Approximate values from a learned model for possibly hypothetical materials

ML-DFT (r2SCAN) gives a Mn3Ti gate on amorphous Al2O3 (remark: a learned potential made the glass; this method failed a lab check) an effective work function of 3.89 eV.